Values estimated by a neural network for known or invented materials.

Bi3SbS6 (P21/m), point defect Va_S, in the growth that favours it most / ML-r2SCAN+rVV10 with HSE06 band edges (remark: further charges may be stable) / formation energy with Fermi level in mid gap: 0.21 eV
Mg-Ir-Ga compound Mg2Ir2Ga3 (C2/m), (001) surface / ML-r²SCAN / surface energy: 1.19 J/m2
Hf5Te4(110) [I4/m]/BeSe(110) [F-43m] interface / ML-r2SCAN+rVV10 with HSE06 band edges (remark: this method failed a lab check) / electron barrier: 0.90 eV
amorphous Ge39Si31S21Te9 / ML-r2SCAN+rVV10 (remark: a learned potential made the glass) / formation energy: -0.02 eV/atom
pyrite platinum dinitride, point defect H_i / ML-r2SCAN with HSE06 band edges (remark: further charges may be stable) / transition level above valence band (0/-1): 1.82 eV
Ca6TeSe2SO2 (P-1) / ML-r2SCAN and r2SCAN+rVV10 / electronic permittivity: 4.81
non-crystalline As22Se33S45 / ML-r2SCAN+rVV10 (remark: a learned potential made the glass) / density: 3.35 g/cm³
strontium palladium arsenide (Sr2Pd4As3) (I-4m2) / ML-r²SCAN / plasma frequency: 3.26 eV
Th3PoO8(010) (Cm), from the bulk band edges / ML-HSE / ionization energy: 6.07 eV
barium magnesium gallium nitride (BaMg2Ga2N4) (Cm), neutral point defect Va_N, N-rich / ML-r²SCAN / defect formation energy: 3.09 eV
zirconium ruthenium oxide (Zr2RuO6) (P-421m) / ML-r2SCAN+U / bulk modulus: 218 GPa
LaYNb2Tl2O4 (I4/mmm) / ML-r²SCAN / estimated band gap: 0.00 eV
HfSiPO2N3 (P21/c) / ML-r2SCAN+U / bulk modulus: 190 GPa
NaGeSbO5 (C2/c), (110) surface / ML-r²SCAN / ionization energy: 6.83 eV
yttrium hafnium telluride (YHf4Te13) (Cmcm) / ML-optB88-vdW / energy of formation: -0.79 eV/atom
sodium silver technetium oxide (NaAgTc2O8) (P-3m1) / ML-HSE / electronic permittivity: 3.13